Machine-learning estimates for materials that may not exist (not first-principles results)

With ML-DD-RSH-CAM, we obtain for a vanadium substitutional on W in Na3Ag3W2O6F6 (space group #148) (remark: further charges may be stable) an acceptor ionization energy (-1/0) of 2.26 eV.
Calculations on Zr vacancy in Zr3GeO8 (space group I-42m) with ML-hybrid DFT (HSE06) (remark: further charges may be stable) yield an acceptor ionization energy (-1/0) of 1.73 eV.
Calculations on a C substitutional on Sb in RuSb2 (ruthenium diantimonide) (space group #58) with ML-r2SCAN with HSE06 band edges (remark: further charges may be stable) yield an acceptor ionization energy (-1/0) of 0.34 eV.
With ML-r2SCAN with HSE06 band edges, we obtain for Si on N's site in ScMoN3 (space group P21/m) (remark: further charges may be stable) an acceptor ionization energy (-1/0) of 1.80 eV.
With ML-r2SCAN with HSE06 band edges, we obtain for a vacant F site in SrAg2F6 (space group #63) (remark: further charges may be stable) an acceptor ionization energy (-1/0) of 2.87 eV.
Calculations on a K substitutional on Na in NaSm2LaO5 (space group #127) with ML-r2SCAN with HSE06 band edges (remark: further charges may be stable; 4f levels left out) yield an acceptor ionization energy (-1/0) of 4.42 eV.
Calculations on a C substitutional on N in Na2LiTlN2 (space group #1) with ML-hybrid DFT (HSE06) (remark: further charges may be stable) yield an acceptor ionization energy (-1/0) of 1.21 eV.
Calculations on interstitial O in Sr2B2O5 (space group Fmmm) with ML-r2SCAN with HSE06 band edges (remark: further charges may be stable) yield an acceptor ionization energy (-1/0) of 2.02 eV.
Calculations on a vacant Mg site in CaMg2P2 (space group #121) with ML-r2SCAN with HSE06 band edges (remark: further charges may be stable) yield an acceptor ionization energy (-1/0) of 0.35 eV.
With ML-hybrid DFT (HSE06), we obtain for Zr on O's site in Li3PO4 (space group Pmn21) (remark: further charges may be stable) an acceptor ionization energy (-1/0) of 6.10 eV.
With ML-r2SCAN with HSE06 band edges, we obtain for a N substitutional on Se in MgSe2 (space group #205) (remark: further charges may be stable) an acceptor ionization energy (-1/0) of 0.57 eV.
Calculations on a P substitutional on Ta in Ta2O5 (tantalum pentoxide) (space group #15) with ML-hybrid DFT (HSE06) (remark: further charges may be stable) yield an acceptor ionization energy (-1/0) of 3.96 eV.
With ML-r2SCAN with HSE06 band edges, we obtain for antisite Ti on the Mg sublattice in La2MgTiO6 (lanthanum magnesium titanate) (space group #14) (remark: further charges may be stable) an acceptor ionization energy (-1/0) of 4.39 eV.
With ML-hybrid DFT (HSE06), we obtain for a S substitutional on Mg in MgZnSe2 (space group #33) (remark: further charges may be stable) an acceptor ionization energy (-1/0) of 1.87 eV.
Calculations on a vacant Si site in Sb2SiS5 (space group #2) with ML-r2SCAN+rVV10 with HSE06 band edges (remark: further charges may be stable) yield an acceptor ionization energy (-1/0) of 1.12 eV.
Calculations on a Mg substitutional on Lu in LuTaO4 (lutetium tantalate) (space group #88) with ML-hybrid DFT (HSE06) (remark: further charges may be stable) yield an acceptor ionization energy (-1/0) of 0.58 eV.